Estimates for ideal, clean interfaces

surrogate r2SCAN+rVV10 predicts that hexagonal La (0001) covered by fcc Pb (111) has a work of separation (WoS) of 1.74 J/m2. surrogate r2SCAN+rVV10 predicts that fcc Rh (111) covered by cubic YZn (111) has a work of separation (WoS) of 4.1 J/m2. surrogate r2SCAN+rVV10 predicts that R-3m RbLuO2(10-14) on Pc Ag2ZnSiS4(010) has a work of separation (WoS) of 0.65 J/m2. surrogate r2SCAN+rVV10 predicts that rhombohedral Fe2O3 (01-12) covered by MAX-phase Ti2AlN (0001) (remark: this method failed a lab check: work of separation) has a work of separation (WoS) of 4.08 J/m2. surrogate r2SCAN+rVV10 predicts that rosiaite-type PbSb2O6 (10-12) covered by cubic SrMnO3 (100) has a work of separation (WoS) of 1.68 J/m2. surrogate r2SCAN+rVV10 gives P63/mmc Re(10-10) on F-43m GaN(100) (remark: this method failed a lab check: work of separation) a work of separation (WoS) of 4.96 J/m2. surrogate r2SCAN+rVV10 gives monoclinic XeF3 (11-1) covered by bcc Mo (100) (remark: this method failed a lab check: work of separation) a work of separation (WoS) of 6.25 J/m2. surrogate r2SCAN+rVV10 gives MoSi2-type OsAl2 (001) covered by cubic NbC (100) (remark: this method failed a lab check: work of separation) a work of separation (WoS) of 3.78 J/m2. surrogate r2SCAN+rVV10 gives tetragonal KAlF4 (001) covered by tetragonal YSi2 (001) (remark: this method failed a lab check: work of separation) a work of separation (WoS) of 0.2 J/m2. surrogate r2SCAN+rVV10 gives an Ir (111)/δ-MoN-type MoN (10−11) stack (remark: this method has passed no lab check, and failed one on pairs that react) an interfacial cleavage energy of 4.12 J/m2. surrogate r2SCAN+rVV10 gives tetragonal Ni2B (110) covered by bcc V (100) a work of separation (WoS) of 4.94 J/m2. surrogate r2SCAN+rVV10 predicts that tetragonal Ba3SiO5 (001) covered by cubic K2SnCl6 (100) has a work of separation (WoS) of 0.66 J/m2. surrogate r2SCAN+rVV10 gives tetragonal MgF2 (110) covered by rhombohedral CuRhO2 (10-14) a work of separation (WoS) of 1.25 J/m2. surrogate r2SCAN+rVV10 predicts that R-3m Pt2Te3(0001) on I4/mmm WSi2(110) has a work of separation (WoS) of 1.19 J/m2. surrogate r2SCAN+rVV10 gives L10 MnPt (110) covered by hexagonal Ti5Si3 (10-11) a work of separation (WoS) of 3.8 J/m2. surrogate r2SCAN+rVV10 predicts that P63/mmc Ti2GaC(0001) on Pnnm CaCl2(100) (remark: this method failed a lab check: work of separation) has a work of separation (WoS) of 1.13 J/m2.